All values below are estimates from a machine-learned model of what the named method would give, not calculations or measurements. Some random noise has been added.

We report the ML-r2SCAN separation energy per unit area (after relaxation, impurity kept on the side that minimizes the energy) for the Y(0001)/TaN(10-11) (ε-TaN structure) stack with an amount of manganese equivalent to 1.58 ML between the layers (remark: not checked against measurements) as 3.86 J/m^2.
With ML-r2SCAN+rVV10, the relaxed work of separation (impurity left on the energetically preferred surface) for MoB2(10-14) (rhombohedral MoB2 type) covered first with an amount of hydrogen equivalent to 1.00 ML and then with Au(001) (remark: this method has passed no lab check, and failed one on pairs that react) is 1.0 J/m^2.
Result for an interface holding oxygen at a coverage of 1/2 ML between Pd(111) and SrSnO3(001) (orthorhombic perovskite type) (remark: not checked against measurements), ML-r2SCAN level, relaxed separation work: 0.8 J/m^2.
For reference, the ML-r2SCAN+rVV10 work of separation (relaxed separated slabs minus the joined interface, per unit area, with the impurity on its preferred side) for C-terminated W2C(110) (ζ-Fe2N type) coated with In(101), with 13.8 atoms of nitrogen per square nanometre at the boundary (remark: this method has passed no lab check, and failed one on pairs that react) is about 1.0 J/m^2.
As for the Pb(001)-on-YF3(001) (β-YF3 type) interface carrying 7.7 oxygen atoms per square nanometre (remark: this method failed a lab check: a work of adhesion's change between two substrates), the relaxed work of separation (cost per unit area of detaching the film, with the impurity on the more favourable face) with ML-r2SCAN+rVV10 comes out at 1.01 J/m^2.
As for Os(0001)/CaF2(111) (fluorite type) with 6.7e14 boron atoms per square centimetre between film and substrate (remark: not checked against measurements), the work of adhesion (energy per area to part the interface into relaxed surfaces, leaving the impurity where the energy is lower) with ML-r2SCAN comes out at 0.7 J/m^2.
Note on Co(0001) bonded to WSi2(001) (molybdenum disilicide type) with magnesium at a dose of 1.3e15 cm^-2 in between (remark: this method has passed no lab check, and failed one on pairs that react): relaxed interfacial work of separation with ML-r2SCAN+rVV10 is 2.4 J/m^2.
